These calculated values have been blurred a little, so none is exact

approximate HSE06 predicts that one H atom in an interstitial position with Ca at a site normally held by Hf as its nearest neighbour in monoclinic HfO2 (remark: the host may rearrange around Ca_Hf–H_i(+1); the host may rearrange around Ca_Hf(0)) has a binding energy (positive if they attract) (Ca_Hf(0) + H_i(+1) → Ca_Hf–H_i(+1)) of 0.14 eV.